Estimates, from a fitted model

Columns: ML-estimated hardness [GPa]; ML-estimated thermal conductivity [W/(m K)]; ML-estimated volume per atom V₀ [Å³ per atom]; ML-estimated bulk modulus [GPa]; ML-estimated energy of formation [eV/atom]
TaFe₀.₂₁P₁.₇₉: 11.6 4.88 15.57 178 -0.73